Surrogate-model predictions for possibly hypothetical materials

## AgIrS2 in P63/mmc, #194
ML-r²SCAN results
energy of the next conduction band above the lowest one: 1.0 eV

## MgVRuIn in F-43m, #216
ML-r²SCAN results
energy of the next conduction band above the lowest one: 0.3 eV

## Pb2LiAlO6 in Pm, #6
ML-r²SCAN results
energy of the next conduction band above the lowest one: 2.8 eV

## magnesium orthostannate (Mg2SnO4) in P42/ncm, #138
ML-r²SCAN results
energy of the next conduction band above the lowest one: 1.1 eV

## Ce2PON in P3m1, #156
ML-r²SCAN results
energy of the next conduction band above the lowest one: 0.0 eV

## K4Lu6ZnSi2O19 in P-1, #2
ML-r²SCAN results
energy of the next conduction band above the lowest one: 0.6 eV

## LaTa2NbN6 in P-1
ML-r2SCAN+rVV10 results
energy of the next conduction band above the lowest one: 0.6 eV

## H14C9Br2O2 in P-42c
ML-r2SCAN+rVV10 results
energy of the next conduction band above the lowest one: 0.0 eV

## Bi2I5Cl in Pm
ML-r2SCAN+rVV10 results
energy of the next conduction band above the lowest one: 0.2 eV

## KRb2NaZnAs2 in P21/m, #11
ML-r2SCAN+rVV10 results
energy of the next conduction band above the lowest one: 0.9 eV

## KPtO2F in P21/m, #11
ML-r2SCAN+rVV10 results
energy of the next conduction band above the lowest one: 0.1 eV

## Ca3Y2Si3O12 in Pnma, #62
ML-r²SCAN results
energy of the next conduction band above the lowest one: 0.4 eV

## Ge8H6PbS3O3 in I-4
ML-r2SCAN+rVV10 results
energy of the next conduction band above the lowest one: 0.2 eV

## C3H5Se13O2 in C2/c, #15
ML-r2SCAN+rVV10 results
energy of the next conduction band above the lowest one: 0.0 eV

## C20H14F2 in P21/c, #14
ML-r2SCAN+rVV10 results
energy of the next conduction band above the lowest one: 0.0 eV

## C15H10ClVO in P-1, #2
ML-r2SCAN+rVV10 results
energy of the next conduction band above the lowest one: 0.0 eV